ML estimates

ML-r2SCAN with HSE06 band edges gives a Pd$_3$B contact to ZnS(110) (remark: this method failed a lab check) a Φ$_{Bn}$ of 1.5 eV.
ML-r2SCAN+rVV10 predicts that hexagonal TaGe$_2$(0001) on tetragonal Cu$_2$ZnSiTe$_4$(001) (remark: this method failed a lab check) has an ideal work of separation of 1.3 J m⁻².
ML-r2SCAN meta-GGA gives Ca(HSeS$_3$)$_2$ (P2$_1$/c) a high-frequency dielectric constant of 4.7.
ML-r2SCAN meta-GGA predicts that V$_2$InGaSe$_4$ (I$\bar{4}$) (remark: without LO-TO splitting) has a highest phonon wavenumber at q = 0 (without LO–TO splitting) of 283 cm-1.
ML-HSE06 hybrid DFT predicts that KLaI$_4$ (P2/c) has a predicted energy band gap of 4.0 eV.
ML-r2SCAN+rVV10 with HSE06 band edges gives cubic ThTe(110) on a cubic CdSe(110) substrate (remark: this method failed a lab check) a Φ$_{Bn}$ of -0.3 eV.
an ML model of a dielectric-dependent hybrid + SOC predicts that KTaO3/CaTiO3 on AgTaO3(001) (remark: this method failed a lab check) has a conduction band discontinuity ΔE$_c$ (positive if higher in CaTiO$_3$) of 0.2 eV.
ML-r2SCAN+rVV10 with HSE06 band edges gives a hexagonal InN(11$\bar{2}$0)/orthorhombic Sc$_2$S$_3$(001) heterostructure a valence band discontinuity ΔE$_v$ (positive if higher in InN) of -0.1 eV.
ML-r2SCAN+rVV10 predicts that Tl$_2$WO$_6$ (P321) has a bulk modulus of 136 GPa.
ML-r2SCAN with HSE06 band edges gives K vacancy in K2SnSiS4 (Pmn21) (remark: further charges may be stable) an acceptor ionization energy (0/1-) of 0.5 eV.
ML-r2SCAN meta-GGA predicts that Ni$_2$Y(CO$_3$)F$_3$ (Pbca) has a hole effective mass of 13 m₀.
ML-r2SCAN with HSE06's shift gives glassy As$_5$Ga$_{11}$Se$_{80}$Te$_4$ (remark: a learned potential made the glass; this method failed a lab check) a predicted Tauc gap of 1.3 eV.
ML-r2SCAN+rVV10 predicts that a neutral vacancy on the yttrium sublattice in Y$_3$ScTe$_2$ (Cmcm) (Y-rich) has a formation energy of 1.2 eV.
ML-r2SCAN+rVV10 with HSE06 band edges predicts that single-layer ZrSe$_2$ in contact with PtTe (remark: this method failed a lab check) has a Φ$_{Bn}$ of 0.2 eV.
ML-PBEsol + SOC gives Bf-TiB an electron-phonon resistivity at 300 K of 14 micro-ohm cm.
ML-r2SCAN meta-GGA gives TiIn$_3$Co$_5$NiPt$_{12}$ (Im$\bar{3}$m) a predicted energy band gap of 0.0 eV.